crystal & space group & functional & result \\
\hline
BiHg$_{5}$Na$_{3}$ & P$\bar{6}$2m & ML-DFT (r2SCAN) & ω$_{p}$ 3.40 eV \\
GeSe$_{4}$Si$_{3}$ & R3m & ML-r²SCAN+rVV10 & average linear thermal expansivity at T = 300 K 10.7 ppm/°C \\